Machine-learning estimates, not calculations

Task: estimate the ML-predicted DFT-HSE06 result for the barium-calcium pair (Ba_Zr–Ca_Zr) in m-ZrO2.
Answer: E_bind (isolated defects minus complex) for neutral pair from neutral constituents 1.46 eV

Task: estimate the estimated DFT-HSE06 result for Ge on B's site next to O on N's site in BN (F-43m).
Answer: E_bind (isolated defects minus complex) for neutral pair from neutral constituents 3.78 eV

Q: What does ML-DFT-HSE06 give for the magnesium-magnesium pair (Mg_Zn–Mg_Zn) in sphalerite ZnTe?
A: The E_bind (isolated defects minus complex) for Fermi level at the conduction band minimum is 0.06 eV.

Q: What does surrogate DFT-HSE06 give for the calcium-lutetium pair (Ca_Mg–Lu_Mg) in magnesium oxide (MgO) (Fm-3m, cubic)?
A: The E_bind (isolated defects minus complex) for neutral pair from neutral constituents is 0.09 eV.

Task: estimate the estimated DFT-HSE06 result for the hafnium-silicon pair (Hf_Ti–Si_O) in anatase (TiO2).
Answer: E_bind (isolated defects minus complex) for Hf_Ti[0] + Si_O[+4] → (Hf_Ti-Si_O)[+4] -0.02 eV

Q: What does ML-DFT-HSE06 give for arsenic hopping between interstitial positions in Si (Fd-3m, cubic) (diamond-cubic, neutral)?
A: The migration barrier is 0.29 eV.

Task: estimate the ML-predicted DFT-HSE06 result for the tin-nickel pair (Sn_La–Ni_i) in A-La2O3.
Answer: E_bind (isolated defects minus complex) for neutral pair from neutral constituents 0.81 eV

Task: estimate the ML-DFT-r2SCAN result for antimony hopping between interstitial positions in HfSiO4 (I41/amd, tetragonal) (zircon-type, +1 charge state).
Answer: migration barrier 0.6 eV

Task: estimate the ML-predicted DFT-HSE06 result for the palladium-cobalt pair (Pd_Si–Co_i) in zinc-blende SiGe (chemically ordered alloy).
Answer: E_bind (isolated defects minus complex) for Pd_Si[-1] + Co_i[+1] → (Pd_Si-Co_i)[0] 0.71 eV

Task: estimate the surrogate DFT-r2SCAN result for vacancy-mediated tellurium diffusion on the oxygen sublattice in scandium oxide (Sc2O3) (Ia-3, cubic) (bixbyite, +2 charge state).
Answer: migration barrier 2.36 eV

Q: What does estimated DFT-HSE06 give for the niobium-silicon pair (Nb_Ga–Si_As) in zinc-blende GaAs (F-43m, cubic)?
A: The E_bind (isolated defects minus complex) for Nb_Ga[+1] + Si_As[-1] → (Nb_Ga-Si_As)[0] is 0.47 eV.

Q: What does estimated DFT-HSE06 give for the lanthanum-nitrogen pair (La_Cu–N_O) in copper oxide (Cu2O) (Pn-3m, cubic)?
A: The E_bind (isolated defects minus complex) for La_Cu[+2] + N_O[-1] → (La_Cu-N_O)[+1] is 1.48 eV.